Approximate values: calculated results with some random noise added.

The approximate hybrid DFT (HSE06) prediction for the shift in band alignment of GaAs with respect to germanium of substitutional Se on the Ge site at the GaAs/Ge(001) interface (1.55×10¹⁴/cm²) is about 0.4 eV.
In approximate DFT (r2SCAN), the change in the band-edge discontinuities (silicon minus Si0.75Ge0.25) associated with tin occupying germanium or silicon sites at the interface of silicon grown on (001)-oriented Si0.75Ge0.25 (1.66×10¹⁴/cm²) (remark: the alloy is an ordered stand-in) is about 0.0 eV.
Based on approximate DFT (r2SCAN), the shift in band alignment of Al0.25Ga0.75N with respect to GaN for Sb_N at the Al0.25Ga0.75N/GaN(0001) interface (0.71×10¹⁴/cm²) is estimated at about -0.06 eV.
We report the approximate DFT (r2SCAN) change in the band-edge discontinuities (silicon minus Si0.75Ge0.25) for tin occupying germanium or silicon sites at the interface of silicon grown on (001)-oriented Si0.75Ge0.25 (0.41×10¹⁴/cm²) (remark: the alloy is an ordered stand-in) as about 0.0 eV.
The shift in band alignment of GaAs with respect to germanium for substitutional S on the Ge site at the GaAs/Ge(001) interface (1.55×10¹⁴/cm²), according to approximate DFT (r2SCAN), is about 0.42 eV.
According to approximate DFT (r2SCAN), the shift in band alignment of Si0.5Ge0.5 with respect to silicon for substitutional Pb on Ge or Si sites at the Si0.5Ge0.5/Si(001) interface (1.69×10¹⁴/cm²) (remark: the alloy is an ordered stand-in) equals about 0.0 eV.
The value we adopt for the approximate hybrid DFT (HSE06) shift in band alignment of In0.5Ga0.5P with respect to GaAs of a substitutional Sc impurity (Ga or In site) at the In0.5Ga0.5P/GaAs(001) interface (1.56×10¹⁴/cm²) is about 0.0 eV.
In this work, the shift in band alignment of Al0.25Ga0.75As with respect to GaAs for a substitutional B impurity (Al or Ga site) at the Al0.25Ga0.75As/GaAs(001) interface (1.56×10¹⁴/cm²) at the approximate hybrid DFT (HSE06) level is 0.00 eV.
